Surrogate-model predictions

{"formula": "Pm-3m ZrIr3(100) on F-43m InAs(100)", "xc": "ML-r²SCAN+rVV10", "remark": "this method failed a lab check: work of separation", "work of separation [J/m²]": 3.28}
{"formula": "ZrTe(10-10)/NaF(100)", "xc": "ML-r²SCAN+rVV10", "remark": "this method failed a lab check: work of separation", "work of separation [J/m²]": 0.18}
{"formula": "Fm-3m Co2MnSi(111) on I4/mmm Ca4Sb2O(001)", "xc": "ML-r²SCAN+rVV10", "remark": "this method failed a lab check: work of separation", "work of separation [J/m²]": 1.69}
{"formula": "CaCl2(010)/AlInAs2(100) [zincblende (110)]", "xc": "ML-r²SCAN+rVV10", "work of separation [J/m²]": 1.03}
{"formula": "P-3m1 HfTe2(0001) on P63/mcm Zr5Al3C(0001)", "xc": "ML-r²SCAN+rVV10", "work of separation [J/m²]": 1.38}
{"formula": "Tc(10-11)/RbTbSe2(10-11)", "xc": "ML-r²SCAN+rVV10", "remark": "this method failed a lab check: work of separation", "work of separation [J/m²]": 1.34}
{"formula": "CaZrO3(001)/Mg2GeO4(110)", "xc": "ML-r²SCAN+rVV10", "work of separation [J/m²]": 2.99}
{"formula": "KAs(001)/CuNbO3(110)", "xc": "ML-r²SCAN+rVV10", "work of separation [J/m²]": 0.89}
{"formula": "Sn(110)/TaRu(101)", "xc": "ML-r²SCAN+rVV10", "work of separation [J/m²]": 2.72}
{"formula": "ZrMo2(111)/NdPt2(111)", "xc": "ML-r²SCAN+rVV10", "work of separation [J/m²]": 4.98}
{"formula": "P213 PtAl(111) on Im-3m Fe(110)", "xc": "ML-r²SCAN+rVV10", "work of separation [J/m²]": 3.4}
{"formula": "R-3m Y2C(0001) on P63/mmc Ta2GaC(0001)", "xc": "ML-r²SCAN+rVV10", "work of separation [J/m²]": 3.22}